Crystal; Symmetry; Functional; Predicted band gap [eV]
orthorhombic ZrGe3O8; Pnnm; ML-DFT (r2SCAN); 2.92